Predictions of a model fitted to DFT for materials that may not exist (not simulated directly)

We ran ML-DFT-r2SCAN on B1 Co6 Ge2 (#38) and found that its shear modulus is 79 GPa.
We ran ML-DFT-r2SCAN on Mo2S3 on Si(111) and found that its interface energy E_int is 0.6 J m-2.
When the (11-20) surface of Nd3CuSb5 (P63/mcm) is calculated with ML-DFT-PBEsol, the E_vac − EF is 3.8 eV.
When NaRhO2(0001) [R-3m] on a SrCN2(01-12) [R-3m] substrate is calculated with ML-r²SCAN+rVV10 (remark: this method failed a lab check), the work of separation (WoS) is 0.7 J m-2.
When amorphous Si59Ca29Ti12 oxide is calculated with ML-r²SCAN+rVV10 (remark: a learned potential made the glass), the modulus of elasticity in tension is 70 GPa.
When monolayer TiS3 in contact with In(101) is calculated with ML-r²SCAN+rVV10, the unrelaxed work of adhesion is 0.5 J m-2.
When monolayer GeS in contact with MoSi2(110) is calculated with ML-r²SCAN+rVV10, the unrelaxed work of adhesion is 1.4 J m-2.
We ran ML-DFT-r2SCAN on Au4 Ba2 Ga3 Y3 Zn4 (#164) and found that its E_f is -0.6 eV per atom.
We ran ML-DFT-r2SCAN on an YRh/AlP(110) stack and found that its interface energy E_int is 0.0 J m-2.
We ran ML-DFT-r2SCAN on Ba3PdAu intermetallic (#12) and found that its E_f is -0.6 eV per atom.
We ran ML-HSE06+SOC on the InP/Al0.75Ga0.25As0.1875Sb0.8125 interface, strained to GaSb (110) (remark: this method failed a lab check) and found that its conduction-band offset (Al0.75Ga0.25As0.1875Sb0.8125 minus InP) is 1.1 eV.
We ran ML-DFT-r2SCAN on a (130)-oriented surface of lanthanum aluminum gallium oxide La3AlGa4O12 (#44) and found that its IP is 6.1 eV.
We ran ML-r²SCAN+rVV10 on Au6InAl2 intermetallic (#139) and found that its shear modulus is 22 GPa.
When the TaO2(110) [P42/mnm]/Cu3VS4(110) [P-43m] contact is calculated with ML-r²SCAN+rVV10 with HSE06 band edges (remark: this method failed a lab check), the electron barrier height is 0.7 eV.
We ran ML-DFT-r2SCAN on the manganese vanadium tin germanide Mn15V16Sn4Ge5 (#15) and found that its unscreened plasma frequency is 1.7 eV.
We ran ML-DFT-r2SCAN on a largely disordered La3Ru gate electrode on Al2O3, with 4.5 O/nm² at the interface (remark: a learned potential made the glass) and found that its unrelaxed W_sep is 3.3 J m-2.